Neural-network predictions for known or invented materials (not simulated directly):

Formula & Symmetry & Theory & Reflectance (550 nm) [%] \\
\hline
RuLi2N & R3m & ML-r2SCAN & 57.4 \\